Estimated by a model fitted to DFT

surrogate r2SCAN+rVV10 predicts that YP (100) covered by ThNi2 (10-10) has a work of separation of 2.2 J/m².
surrogate r2SCAN+rVV10 gives P42/mnm NiF2(110) on F-43m CdTe(110) a work of separation of 0.6 J/m².
surrogate r2SCAN+rVV10 gives perovskite CaSnO3 (001) covered by SrTl (110) (remark: this method failed a lab check: work of separation) a work of separation of 2 J/m².
surrogate r2SCAN+rVV10 predicts that Cd(0001) on B-ended ScB2(0001) (aluminium diboride structure) (remark: this method has passed no lab check, and failed one on pairs that react) has a work of separation of 2.1 J/m².
surrogate r2SCAN+rVV10 predicts that MoSi2 (110) covered by Tm (10-10) has a work of separation of 3.4 J/m².
surrogate r2SCAN+rVV10 predicts that Mg (10-11) covered by Al (111) has a work of separation of 1.5 J/m².
surrogate r2SCAN+rVV10 predicts that AgGaTe2 (110) covered by NdMg2 (110) (remark: this method failed a lab check: work of separation) has a work of separation of 1.7 J/m².
surrogate r2SCAN+rVV10 predicts that BaNiO3 (10-10) covered by Sn (100) (remark: this method failed a lab check: work of separation) has a work of separation of 0.8 J/m².
surrogate r2SCAN+rVV10 gives ScPO4 (110) covered by HfIr3 (111) (remark: this method failed a lab check: work of separation) a work of separation of 1.5 J/m².
surrogate r2SCAN+rVV10 gives MgTiO3 (0001) covered by ZnTe (111)B a work of separation of 0.8 J/m².
surrogate r2SCAN+rVV10 predicts that I41/a SrMoO4(001) on R-3c NdAlO3(01-12) has a work of separation of 1.4 J/m².
surrogate r2SCAN+rVV10 gives MgF2 (110) covered by Ni3Se2 (01-12) (remark: this method failed a lab check: work of separation) a work of separation of 0.2 J/m².
surrogate r2SCAN+rVV10 predicts that InNbO4 (010) covered by TeO3 (01-12) has a work of separation of 1.8 J/m².
surrogate r2SCAN+rVV10 gives Si (110) covered by GdAlO3 (100) a work of separation of 2.1 J/m².
surrogate r2SCAN+rVV10 gives CaCN2 (01-12) covered by Cu6Sn5 (001) (remark: this method failed a lab check: work of separation) a work of separation of 0.8 J/m².
surrogate r2SCAN+rVV10 predicts that a film of Zn (0001) on ZrO2 (110) (polar orthorhombic hafnia type) (remark: this method failed a lab check: a work of adhesion's change between two substrates) has a work of separation of 1 J/m².
surrogate r2SCAN+rVV10 gives V2GaC (0001) covered by Tm (0001) a work of separation of 3.7 J/m².
surrogate r2SCAN+rVV10 gives Sr2Ta2O7 (010) covered by SrF2 (110) a work of separation of 1.4 J/m².
surrogate r2SCAN+rVV10 gives Na (100) covered by Ti2O (0001) a work of separation of 1.3 J/m².
surrogate r2SCAN+rVV10 predicts that GaGeTe (0001) covered by LaMg3 (111) (remark: this method failed a lab check: work of separation) has a work of separation of 0.9 J/m².
surrogate r2SCAN+rVV10 gives Ag (100) covered by Re (10-10) a work of separation of 3.3 J/m².
surrogate r2SCAN+rVV10 predicts that NbAs2 (10-1) covered by V2GaC (0001) has a work of separation of 3.3 J/m².
surrogate r2SCAN+rVV10 predicts that AlTi4N3 (0001) covered by PtSi (011) has a work of separation of 4.1 J/m².
surrogate r2SCAN+rVV10 predicts that PrScO3 (101) covered by VNi3 (001) (remark: this method failed a lab check: work of separation) has a work of separation of 2.3 J/m².
surrogate r2SCAN+rVV10 gives hexagonal CdS (11-20) covered by NbAs (001) (remark: this method failed a lab check: work of separation) a work of separation of 2.3 J/m².
surrogate r2SCAN+rVV10 gives Pm-3m ScPt3(111) on Fm-3m SrCl2(111) (remark: this method failed a lab check: work of separation) a work of separation of 0.6 J/m².
surrogate r2SCAN+rVV10 predicts that Ni2B (211) covered by ScPt (111) has a work of separation of 3.3 J/m².
surrogate r2SCAN+rVV10 predicts that BaCO3 (001) covered by HfS2 (0001) has a work of separation of 0.3 J/m².
surrogate r2SCAN+rVV10 predicts that CuAl2 (101) covered by RhSi (100) has a work of separation of 2.8 J/m².
surrogate r2SCAN+rVV10 predicts that ZrTe3 (001) covered by Pt (111) has a work of separation of 1.5 J/m².
surrogate r2SCAN+rVV10 gives NdSe (100) covered by Hf5Te4 (110) a work of separation of 0.9 J/m².
surrogate r2SCAN+rVV10 predicts that BaMg2P2 (0001) covered by HfSi (001) (remark: this method failed a lab check: work of separation) has a work of separation of 1.4 J/m².